Learned estimates of DFT results for materials that may not exist (not calculations):

[ML-DFT-r2SCAN] calcium iridium nitride (Ca2IrN2) (I4/mmm): reflectance (450 nm) = 34.1 %
[ML-DFT-r2SCAN] Sc8AsP3Te3 (R-3m): permittivity at 633 nm (ε2) = 7.9